formula; symmetry; case; theory; specific surface energy [J m⁻²]
Ca3SnO; Pm-3m; (210) surface; ML-r²SCAN+rVV10; 1.2
(102) La₄Zr₁₂Al₃ZnFeRh₃ surface; #99; -; ML-r2SCAN; 1.5
Hf10CuAl3; P63/mmc; (21-32) surface; ML-r2SCAN; 2.1
(100) Ba₂IrSnN surface; #123; -; ML-r2SCAN; 0.6
(10-13) Ti₃W₂Au₄C₃ surface; #187; -; ML-r2SCAN; 1.9
(10-2) Sr₂Ge₃O₈ surface; #14; -; ML-r2SCAN; 0.7
(011) HfSn₇N₁₂ surface; #8; -; ML-r2SCAN; 1.4
(110) Nb₂TeCl₃ surface; #12; -; ML-r²SCAN+D4; 0.2